Estimated by a model fitted to DFT

{"formula": "β-Ga2O3", "sg": "C2/m", "case": "C on O's site next to Ta on Ga's site", "xc": "estimated DFT-HSE06", "binding energy of the complex for Fermi level at the host's own trapped hole's level (positive means attraction) [eV]": -2.71}
{"formula": "rutile GeO2", "sg": "P4_2/mnm, no. 136", "case": "Sn–Cu complex (Sn_Ge–Cu_i)", "xc": "ML-predicted DFT-HSE06", "binding energy of the complex for Fermi energy at mid-gap (positive means attraction) [eV]": 0.07}
{"formula": "m-HfO2", "case": "Cu–N complex (Cu_i–N_i)", "xc": "estimated DFT-HSE06", "binding energy of the complex for (Cu_i-N_i)^{0} from Cu_i^{+} + N_i^{-} (positive means attraction) [eV]": 0.86}
{"formula": "theta-Al2O3", "case": "Ga–Ti complex (Ga_Al–Ti_Al)", "xc": "surrogate DFT-HSE06", "binding energy of the complex for (Ga_Al-Ti_Al)^{+} from Ga_Al^{0} + Ti_Al^{+} (positive means attraction) [eV]": 0}
{"formula": "4H-SiC", "sg": "P63mc", "case": "As on C's site next to N on Si's site", "xc": "ML-estimated DFT-HSE06", "binding energy of the complex for (As_C-N_Si)^{0} from As_C^{+} + N_Si^{-} (positive means attraction) [eV]": 2.11}
{"formula": "diamond cubic Si", "case": "Ga–Se complex (Ga_Si–Se_Si)", "xc": "ML-DFT-HSE06", "binding energy of the complex for (Ga_Si-Se_Si)^{+} from Ga_Si^{-} + Se_Si^{2+} (positive means attraction) [eV]": 1.41}
{"formula": "α-quartz SiO2", "sg": "P3221", "case": "N on O's site next to interstitial O", "xc": "ML-predicted DFT-HSE06", "binding energy of the complex for (N_O-O_i)^{0} from N_O^{0} + O_i^{0} (positive means attraction) [eV]": 2.02}
{"formula": "wurtzite GaN", "case": "F–W complex (F_N–W_Ga)", "xc": "ML-predicted DFT-HSE06", "binding energy of the complex for (F_N-W_Ga)^{5+} from F_N^{2+} + W_Ga^{3+} (positive means attraction) [eV]": -2.74}
{"formula": "wurtzite AlN", "case": "Sn–Zn complex (Sn_Al–Zn_Al)", "xc": "ML-estimated DFT-HSE06", "binding energy of the complex for (Sn_Al-Zn_Al)^{2-} from Sn_Al^{-} + Zn_Al^{-} (positive means attraction) [eV]": -0.31}
{"formula": "InGaZnO4", "sg": "P2/m", "case": "Ge on Ga's site next to W on Ga's site, an ordered alloy", "xc": "surrogate DFT-HSE06", "binding energy of the complex for neutral pair from neutral constituents (positive means attraction) [eV]": -0.34}
{"formula": "monoclinic ZrO2", "case": "C–Hf complex (C_Zr–Hf_Zr)", "xc": "ML-estimated DFT-HSE06", "binding energy of the complex for (C_Zr-Hf_Zr)^{2-} from C_Zr^{2-} + Hf_Zr^{0} (positive means attraction) [eV]": 0.08}
{"formula": "zinc-blende InP", "sg": "F-43m, no. 216", "case": "Na–Sc complex (Na_In–Sc_In)", "xc": "ML-DFT-HSE06", "binding energy of the complex for (Na_In-Sc_In)^{2-} from Na_In^{2-} + Sc_In^{0} (positive means attraction) [eV]": -0.01}
{"formula": "2H-WSe2", "case": "Lu–vacancy complex (Lu_W–V_Se)", "xc": "surrogate DFT-HSE06", "binding energy of the complex for (Lu_W-V_Se)^{0} from Lu_W^{0} + V_Se^{0} (positive means attraction) [eV]": 1.03}
{"formula": "beta-Si3N4", "sg": "P63/m", "case": "Fe on Si's site next to Hf on Si's site", "xc": "estimated DFT-HSE06", "binding energy of the complex for Fermi energy at the conduction band edge (positive means attraction) [eV]": -1.13}
{"formula": "diamond-cubic Ge", "sg": "Fd-3m", "case": "N on Ge's site next to interstitial C", "xc": "surrogate DFT-HSE06", "binding energy of the complex for (N_Ge-C_i)^{+} from N_Ge^{+} + C_i^{0} (positive means attraction) [eV]": 2.54}